These calculated values have been blurred a little, so none is exact

wurtzite GaN, substitutional carbon on the nitrogen sublattice next to a F_i interstitial
functional: approximate HSE06
remark: C_N–F_i can rearrange into a lower defect
transition level for 0/-2 relative to the VBM: 2.01 eV

polar orthorhombic HfO2, C-on-O substitution next to Zr on the Hf sublattice
functional: approximate HSE06
remark: C_O–Zr_Hf(+6) has rearranged away from the named sites; the host may rearrange around C_O–Zr_Hf(+6); C_O–Zr_Hf(+6) may not be converged; the host may rearrange around C_O–Zr_Hf(+4); C_O–Zr_Hf(+4) may not be converged
ε(+6/+4) referenced to the valence band edge: 2.17 eV

zircon-type ZrSiO4, F_O-V_O pair
functional: approximate HSE06
(-1/-2) level measured from the valence band maximum: 6.39 eV

bixbyite Y2O3, F_O-O_i complex
functional: approximate HSE06
remark: the host may rearrange around F_O–O_i(+2); the host may rearrange around F_O–O_i(+1)
transition level above valence band (+2/+1): 0.4 eV

α-quartz SiO2, Mg_Si substitution beside substitutional F on the O sublattice
functional: approximate HSE06
remark: the host may rearrange around F_O–Mg_Si(+2); the host may rearrange around F_O–Mg_Si(+1)
transition level above valence band (+2/+1): 0.13 eV

monoclinic ZrO2, Si at a site normally held by Zr as a nearest neighbour of an interstitial F atom
functional: approximate HSE06
remark: the host may rearrange around Si_Zr–F_i(0); Si_Zr–F_i can rearrange into a lower defect
transition level for 0/-1 relative to the VBM: 0.88 eV

bixbyite In2O3, N_O-W_In pair
functional: approximate HSE06
thermodynamic +4/+2 level above the valence band: 0.87 eV

rutile GeO2, As substituting for Ge paired with a vacant Ge site
functional: approximate HSE06
remark: the host may rearrange around As_Ge–v_Ge(0); As_Ge–v_Ge can rearrange into a lower defect
0/-2 level, VBM-referenced: 1.81 eV

beta-Si3N4, C on the N sublattice adjacent to the Ge-on-Si substitution
functional: approximate HSE06
remark: some electrons of C_N–Ge_Si(-3) may be the host's own
E(-1/-3) − E_VBM: 5.56 eV

HfZrO4 (space group Pc), Ga_Hf-Y_Hf pair, an ordered alloy
functional: approximate HSE06
remark: some electrons of Ga_Hf–Y_Hf(-4) may be the host's own; the host may rearrange around Ga_Hf–Y_Hf(-4)
transition level above valence band (-2/-4): 5.32 eV

diamond cubic Si, interstitial Cu
functional: approximate HSE06
energy of the +1/0 transition above the valence band top: 1.09 eV

anatase TiO2, first-neighbour pair formed by the O monovacancy and the V_O defect
functional: approximate HSE06
remark: the host may rearrange around v_O–v_O(+3); at or just beyond a band edge in HSE06
+4/+3 ionization level above the VBM: 3.25 eV

zinc-blende SiGe, nearest-neighbour pair of B substituting for Si and the V_Si defect, an ordered alloy
functional: approximate HSE06
remark: B_Si–v_Si can rearrange into a lower defect
transition level above valence band (0/-1): 0.15 eV

InGaZnO4 (space group P2/m), V_Ga-H_i complex, an ordered alloy
functional: approximate HSE06
remark: the host may rearrange around v_Ga–H_i(+1)
ε(+1/-2) above the valence band maximum: 1.62 eV

4H-SiC (space group P63mc), vanadium (V, which isn't a vacancy) on Si's site next to a vacancy of C
functional: approximate HSE06
(+1/+2) defect level above the top of the valence band: 0.94 eV

theta-Al2O3, complex of Mg replacing an Al atom and Si substituting for Al
functional: approximate HSE06
E(+1/0) − E_VBM: 0.07 eV

monoclinic Ga2O3, complex of an empty O lattice site and one C atom in place of a host O atom at nearest-neighbour separation
functional: approximate HSE06
remark: the host may rearrange around C_O–v_O(+4)
thermodynamic charge transition level (+4/+2) from the valence band: 1.49 eV

rhombohedral LaAlO3 (space group R-3c), Mg_Al-N_O pair
functional: approximate HSE06
remark: Mg_Al–N_O(+1) has rearranged away from the named sites; the host may rearrange around Mg_Al–N_O(+1)
position of the +1/-1 level above the VBM: 1.43 eV

rutile SnO2 (space group P42/mnm), Ga-on-Sn substitution in the first coordination shell of a vacancy on the O sublattice
functional: approximate HSE06
remark: at or just beyond a band edge in HSE06
location of ε(+1/0) above the valence band edge: 2.44 eV

2H-WS2 (space group P63/mmc), single O atom replacing S immediately neighbouring a single W vacancy
functional: approximate HSE06
ε(-1/-2) − E_V: 0.66 eV

zinc-blende GaAs (space group F-43m), Be in place of one Ga atom next to O in place of one As atom
functional: approximate HSE06
remark: the host may rearrange around Be_Ga–O_As(-2)
0/-2 charge-state transition energy above the VBM: 1.34 eV

h-BN (space group P63/mmc), nearest-neighbour pair of substitutional Mg on the B site and B at a site normally held by N
functional: approximate HSE06
remark: B_N–Mg_B(+3) may not be converged
+3/+2 level, VBM-referenced: 1.9 eV

cubic CdTe, Ga_Cd-V_Cd complex
functional: approximate HSE06
ε(+1/-1) referenced to the valence band edge: 0.93 eV

alpha-Ge, substitutional Bi on the Ge sublattice next to a Bi atom occupying a Ge site
functional: approximate HSE06
transition level for +2/0 relative to the VBM: 0.5 eV